Br2 Ca1 Cl2 Tl2 [Ama2]
functional: ML-r2SCAN+rVV10 shifted to the HSE06 gap
theoretical maximum power conversion efficiency of a 0.5 μm thick solar cell from direct absorption: 0 %

Rb3Ho2BiSe6 [C2/m]
functional: ML-r2SCAN shifted to the HSE06 gap + spin-orbit coupling
theoretical maximum power conversion efficiency of a 0.5 μm thick solar cell from direct absorption: 9 %

MnTi(SrO3)2 [P-1]
functional: ML-r2SCAN+U shifted to the HSE06 gap
theoretical maximum power conversion efficiency of a 0.5 μm thick solar cell from direct absorption: 3 %

Cd1 F12 Rb4 Sn3 [P21/c]
functional: ML-r2SCAN+U shifted to the HSE06 gap
theoretical maximum power conversion efficiency of a 0.5 μm thick solar cell from direct absorption: 0 %